ML estimates for real and hypothetical materials (not simulated directly).

* Fm-3m TbAs(100)/R-3m CaGa2As2(10-14): ML-r²SCAN+rVV10 with HSE06 band edges (remark: this method failed a lab check; 4f levels left out) electron barrier height 0.92 eV
* Fm-3m Au(111) on Pnnm FeAs2(010): ML-r²SCAN+rVV10 with HSE06 band edges (remark: this method failed a lab check) electron barrier height 0.43 eV
* Fm-3m TaN(100)/I4/mmm Ba2SnO4(001): ML-r²SCAN+rVV10 with HSE06 band edges (remark: this method failed a lab check) electron barrier height 0.21 eV
* Pm-3m NiAl(110)/R-3m Sb2Te3(0001): ML-r²SCAN+rVV10 with HSE06 band edges (remark: this method failed a lab check) electron barrier height -0.19 eV
* Fm-3m Ca(100)/Fm-3m NaCl(100): ML-r²SCAN+rVV10 with HSE06 band edges (remark: this method failed a lab check) electron barrier height 0.84 eV
* Immm Ti3B4(001)/I-42d ZnGeP2(110): ML-r²SCAN+rVV10 with HSE06 band edges (remark: this method failed a lab check) electron barrier height 1.16 eV
* Fm-3m VN(100)/Pm-3m CsPbBr3(100): ML-r²SCAN+rVV10 with HSE06 band edges (remark: this method failed a lab check) electron barrier height -0.19 eV
* Fm-3m ScSe(100) on R-3m Ba3As2O8(0001): ML-r²SCAN+rVV10 with HSE06 band edges (remark: this method failed a lab check) electron barrier height 1.07 eV
* R-3m Bi3Se4(0001)/I-42d ZnGeP2(110): ML-r²SCAN+rVV10 with HSE06 band edges (remark: this method failed a lab check) electron barrier height 1.20 eV
* P63/mmc Hf(0001) on Fddd RuGa2(010): ML-r²SCAN+rVV10 with HSE06 band edges (remark: this method failed a lab check) electron barrier height 0.73 eV
* Pm-3m YPt3(100)/Pcca BiGaO3(001): ML-r²SCAN+rVV10 with HSE06 band edges (remark: this method failed a lab check) electron barrier height 0.75 eV
* Fm-3m NiSi2(110)/Pmn2_1 Cu2ZnSiS4(110): ML-r²SCAN+rVV10 with HSE06 band edges (remark: this method failed a lab check) electron barrier height 1.65 eV
* I4/mcm Zr2Ni(110)/P4_2/mnm GeO2(101): ML-r²SCAN+rVV10 with HSE06 band edges (remark: this method failed a lab check) electron barrier height 0.14 eV
* Pm-3m Ti3AlN(110)/R-3c Al2O3(01-12), fit 4: ML-r²SCAN+rVV10 with HSE06 band edges (remark: this method failed a lab check) electron barrier height 3.17 eV
* C2/m Sr2Ru3O10(100)/Cmmm CdUO4(010): ML-r²SCAN+rVV10 with HSE06 band edges (remark: this method failed a lab check) electron barrier height 1.23 eV
* Fm-3m TiC(100)/F-43m GaAs(100): ML-r²SCAN+rVV10 with HSE06 band edges (remark: this method failed a lab check) electron barrier height 1.07 eV
* Pm-3m NiAl(110)/F-43m CuBr(110): ML-r²SCAN+rVV10 with HSE06 band edges (remark: this method failed a lab check) electron barrier height 1.24 eV
* R-3m Bi(0001)/F-43m BAs(110): ML-r²SCAN+rVV10 with HSE06 band edges (remark: this method failed a lab check) electron barrier height 1.30 eV
* Fm-3m Ag(111)/Pnma CaH2(011): ML-r²SCAN+rVV10 with HSE06 band edges (remark: this method failed a lab check) electron barrier height 1.34 eV
* Fd-3m NdPt2(110)/I-42d CdSiAs2(110): ML-r²SCAN+rVV10 with HSE06 band edges (remark: this method failed a lab check; 4f levels left out) electron barrier height 0.75 eV
* Cmcm ScGe2(010)/C2/m Lu2Si2O7(110): ML-r²SCAN+rVV10 with HSE06 band edges (remark: this method failed a lab check) electron barrier height 1.35 eV
* Pm-3n W(111)/P-3m1 MgI2(0001): ML-r²SCAN+rVV10 with HSE06 band edges (remark: this method failed a lab check) electron barrier height 0.71 eV
* Im-3m Cr(110)/R-3m KPrO2(0001): ML-r²SCAN+rVV10 with HSE06 band edges (remark: this method failed a lab check; 4f levels left out) electron barrier height 4.28 eV
* P6_3/mmc Lu(10-10)/P-1 HfZrO4(001) [baddeleyite (001)]: ML-r²SCAN+rVV10 with HSE06 band edges (remark: this method failed a lab check) electron barrier height 0.79 eV
* P6/mmm AlB2(10-12)/P2_1/c TaON(11-1): ML-r²SCAN+rVV10 with HSE06 band edges (remark: this method failed a lab check) electron barrier height 0.38 eV
* P6_3/mmc Hf(0001)/P2_13 ZrOS(110): ML-r²SCAN+rVV10 with HSE06 band edges (remark: this method failed a lab check) electron barrier height 0.54 eV
* P4/mmm Ba2Nb5O9(001)/Pm-3m SrTiO3(110): ML-r²SCAN+rVV10 with HSE06 band edges (remark: this method failed a lab check) electron barrier height 0.10 eV
* Fm-3m LaTe(100) on P-3m1 Ge2Sb2Te5(0001): ML-r²SCAN+rVV10 with HSE06 band edges (remark: this method failed a lab check) electron barrier height -0.20 eV
* Im-3m Mo(100)/P6_3/mmc GaP(0001): ML-r²SCAN+rVV10 with HSE06 band edges (remark: this method failed a lab check) electron barrier height 0.72 eV
* P6_3/mmc Co(0001)/Ibam Ba2ZnAs2(010): ML-r²SCAN+rVV10 with HSE06 band edges (remark: this method failed a lab check) electron barrier height 0.18 eV
* P6_3/mmc Cd(10-11)/Fm-3m ZrO2(111): ML-r²SCAN+rVV10 with HSE06 band edges (remark: this method failed a lab check) electron barrier height 0.85 eV
* Pm-3m Pd3Sn(110)/F-43m AlAs(110): ML-r²SCAN+rVV10 with HSE06 band edges (remark: this method failed a lab check) electron barrier height 1.05 eV